A fitted model's guesses (not simulated directly)

Mo(110) on wurtzite-type GaN(11−20) by ML-r2SCAN+rVV10 (remark: this method failed a lab check) -> work of separation 2.9 J/m2
(0001) Pt<sub>2</sub>CuSb surface [P-6m2] by an ML model of the study of adsorption in HSE06+D4 (starting from r2SCAN's structures) -> adsorption energy ΔE_H calculated with HSE06+D4 -0.5 eV
(021) In<sub>3</sub>TeCl<sub>7</sub> surface [Cm] by ML-RPBE -> adsorption energy of atomic hydrogen at the GGA-RPBE level 0.7 eV
YIr<sub>2</sub>/GaN(000-1) by ML-r2SCAN with HSE06 band edges (remark: this method failed a lab check) -> n-type Schottky barrier 0.3 eV
Cs<sub>2</sub>NaVO<sub>4</sub> [Cmc2<sub>1</sub>] by ML-r2SCAN -> high-frequency relative permittivity 2.9
Sr<sub>15</sub>Ni<sub>8</sub>CdSn<sub>8</sub>O<sub>48</sub> [P1] by ML-r2SCAN -> shear modulus 73 GPa
monoclinic manganese thiogallate by ML-r2SCAN -> hole effective mass m<sub>p</sub>* 2.3 mₑ
Sc<sub>2</sub>SiO<sub>4</sub>(ZrO<sub>3</sub>) [P-1] by ML-r2SCAN (remark: without LO-TO splitting) -> highest-frequency Γ mode without LO–TO splitting 968 cm^-1
Rb<sub>2</sub>KHTe [P4/mmm] by ML-r2SCAN+rVV10 -> formation energy -0.8 eV atom⁻¹
Hg<sub>0.3125</sub>Zn<sub>0.6875</sub>Se–GaAs<sub>0.0625</sub>P<sub>0.3125</sub>Sb<sub>0.625</sub> heterointerface, (001) orientation, at the in-plane lattice constant of InP by ML-HSE06 + SOC (remark: this method failed a lab check) -> conduction band lineup (GaAs<sub>0.0625</sub>P<sub>0.3125</sub>Sb<sub>0.625</sub> measured from Hg<sub>0.3125</sub>Zn<sub>0.6875</sub>Se) 0.6 eV
(110) Ga<sub>2</sub>Ti<sub>2</sub>O<sub>7</sub> surface [Cmc2<sub>1</sub>], from the bulk band edges by ML-r2SCAN -> ionization energy 7.3 eV
Ca<sub>2</sub>Al<sub>2</sub>GeO<sub>7</sub> [P-42<sub>1</sub>m] by ML-r2SCAN -> average electron effective mass 0.5 mₑ
hexagonal Zr<sub>5</sub>Al<sub>3</sub>C(10-11) deposited on monoclinic ZnSiO<sub>3</sub>(100) by ML-r2SCAN+rVV10 with HSE06 band edges (remark: this method failed a lab check) -> n-type Schottky barrier 0.8 eV
amorphous Co<sub>0.8</sub>B<sub>0.09</sub>W<sub>0.06</sub>Hf<sub>0.05</sub> by ML-r2SCAN (remark: a learned potential made the glass; the modulus is about 15% above a fully relaxed glass's) -> Young's modulus 166 GPa
ScNbCo<sub>4</sub> [P2<sub>1</sub>/m] by ML-r2SCAN, quasi-harmonic to first order -> r²SCAN orientation-averaged coefficient of linear thermal expansion at room temperature 9 10⁻⁶/K
orthorhombic Fe<sub>3</sub>Al<sub>2</sub>Si<sub>4</sub>(001) deposited on rhombohedral Bi<sub>2</sub>Te<sub>2</sub>Se(0001) by ML-r2SCAN+rVV10 with HSE06 band edges (remark: this method failed a lab check) -> n-type Schottky barrier -0.8 eV
amorphous Y<sub>0.74</sub>Ca<sub>0.26</sub>O<sub>1.37</sub> by ML-r2SCAN (remark: a learned potential made the glass) -> static k value 17
Cs<sub>6</sub>RbZnAs<sub>7</sub>S<sub>15</sub> [P1] by an ML model of an optimally tuned hybrid with spin-orbit coupling -> predicted band gap 3.5 eV
Y<sub>7</sub>Au<sub>2</sub>S<sub>2</sub> [Imm2] by ML-r2SCAN -> ρ(300 K) 119 μΩ cm
face-centered tetragonal indium, isolated La solute atom by ML-r2SCAN -> solution enthalpy referenced to the pure solute element -1.9 eV
amorphous Si<sub>0.38</sub>Sr<sub>0.36</sub>Al<sub>0.2</sub>Y<sub>0.06</sub>O<sub>1.51</sub> by ML-r2SCAN (remark: a learned potential made the glass) -> formation energy -3.2 eV atom⁻¹
monoclinic IrAgRbF₆ [C2] by ML-r2SCAN -> hole effective mass m<sub>p</sub>* 16 mₑ
As<sub>2</sub>Te<sub>2</sub>S [R-3m] by ML-r2SCAN and r2SCAN+rVV10 -> high-frequency relative permittivity 29
Ni host with Ti solute at T = 650 K by ML-r2SCAN -> GB segregation free energy -0.4 eV
AgSb<sub>3</sub>N<sub>4</sub>H<sub>2</sub> [Pna2<sub>1</sub>] by ML-r2SCAN (remark: without LO-TO splitting) -> highest-frequency Γ mode without LO–TO splitting 3550 cm^-1
ZnSnN<sub>2</sub> (zinc tin nitride) [R-3m] by ML-HSE06 -> predicted band gap 1.6 eV
Ge/Si0.3125Ge0.6875 on GaAs(110) by ML-HSE06 + SOC (remark: this method failed a lab check) -> conduction band lineup (Si<sub>0.3125</sub>Ge<sub>0.6875</sub> measured from Ge) 0.0 eV
Zn3In2S6 [C2], (13-1) surface by ML-r2SCAN+rVV10 -> ionization energy 6.3 eV
Zr<sub>17</sub>TaTi<sub>3</sub>N<sub>9</sub> [R3] by ML-r2SCAN -> bulk modulus B 167 GPa
Sm<sub>0.6</sub>Ge<sub>0.4</sub>O<sub>1.7</sub> gate dielectric on InAs by ML-r2SCAN with hybrid band edges (remark: a learned potential made the glass; this method failed a lab check; 4f levels left out) -> conduction band offset (barrier for electrons) 2.9 eV
CuRhO<sub>2</sub> [R-3m], nitrogen-on-oxygen substitution (N<sub>O</sub>), under the most favorable growth conditions for the defect by ML-r2SCAN with HSE06 band edges (remark: further charges may be stable) -> formation energy with the Fermi level at midgap 2.0 eV
(111) LiAlSeS surface [Pmm2] by ML-r2SCAN+rVV10 -> ionization energy 6.0 eV